## MgMn₃O(PO₄)₃ (space group P2₁/m, No. 11)
ML-r2SCAN+U+rVV10 and HSE06 results
static dielectric constant ε0: 8.3

## hexagonal BN (0001) on a tetragonal MgSiAs₂ (110) substrate, coincidence cell 2
ML-r2SCAN+rVV10 with HSE06 band edges results
valence band lineup (film measured from the substrate): -1.50 eV

## Bi₂Sn₂Te₅ (space group P3̄m1, No. 164)
ML-r2SCAN+rVV10, without spin-orbit coupling, over all directions results
electron band mass: 0.215 m_e

## CuMgVO₄ (space group Cmcm, No. 63), Ni at an interstitial site (Niᵢ), in the growth that favours it most
ML-r2SCAN with HSE06 band edges results
remark: further charges may be stable
defect formation energy at mid-gap: 2.85 eV

## In₃AsP₂ (space group Cc, No. 9), Ge replacing P (Ge_P)
ML-DFT-HSE06 results
remark: further charges may be stable
acceptor level (0/-) above Ev: 0.10 eV

## monolayer h-BN on Sn(101)
ML-r2SCAN+rVV10 results
rigid work of separation: 0.27 J m-2

## amorphous SiO2/HfO2 with an oxide layer of 75% Pr and 25% In
ML-DFT-r2SCAN results
remark: a learned potential made the glass; this method failed a lab check; the HfO2 is largely crystalline
threshold voltage shift: -0.521 V

## Y₅Bi₄In (space group R3, No. 146)
ML-r2SCAN+rVV10 results
unscreened plasma frequency: 1.99 eV

## Ni₂Si (space group Pnnm, No. 58), Niᵢ migration, path: the easiest
ML-r2SCAN on a learned potential's paths results
diffusion barrier: 0.58 eV

## Rb₃CrAgMoO₈ (space group P1̄, No. 2)
ML-DFT-HSE06 results
predicted energy band gap: 3.43 eV

## NiPdTe₂(010) surface (space group P1̄, No. 2)
ML-r2SCAN+rVV10 results
work function: 4.89 eV

## TiGa2Cu7Rh2 (space group C2)
ML-DFT-r2SCAN results
E_f: -0.24 eV/atom

## cubic KMgF₃ (100) on a rhombohedral CdCN₂ (112̄0) substrate
ML-r2SCAN+rVV10 with HSE06 band edges results
valence band lineup (film measured from the substrate): -3.79 eV

## TaPtGe₂ (space group P4/nmm, No. 129)
ML-DFT-r2SCAN results
E_f: -0.29 eV/atom

## a-Sb₀.₁₄Te₀.₄₂S₀.₄₄
an ML model of a learned potential results
density (d): 4.64 g/cm^3

## ZnIn₂SnN₄ (space group I4̄2m, No. 121), neutral N vacancy (V_N), N-rich
ML-DFT-r2SCAN results
defect formation enthalpy ΔHf: 0.53 eV

## NaAlP (space group C2/m)
ML-r2SCAN+rVV10 results
shear modulus: 24.4 GPa

## AgZnFe₉F₃₀(100) surface (space group P1̄, No. 2)
ML-r2SCAN+U results
valence band maximum below the vacuum level: 8.32 eV

## Cs4KRbB2As3 (space group P-6m2)
ML-r2SCAN+rVV10 results
remark: without LO-TO splitting
highest optical phonon frequency at Γ: 991 cm⁻¹

## AgInS₂(101) surface (space group P4₁2₁2, No. 92), from the bulk band edges
ML-DFT-r2SCAN results
valence band maximum below the vacuum level: 5.91 eV

## BaSrZnP₂ (space group Cmc2₁, No. 36)
ML-r2SCAN and r2SCAN+rVV10 results
high-frequency relative permittivity: 8.6

## Na₄Ga₃Si₃O₁₂I (space group P4̄3n, No. 218)
ML-DFT-r2SCAN results
remark: without LO-TO splitting
highest optical phonon frequency at Γ: 1050 cm⁻¹

## Ni₇Ti₈SnO₂₄ (space group I4̄m2, No. 119)
ML-DD-r2SCANH with spin-orbit coupling results
predicted energy band gap: 2.21 eV

## Ru₂TiAl (space group P4/mmm, No. 123)
ML-DFT-r2SCAN results
room-temperature resistivity: 10.5 micro-ohm cm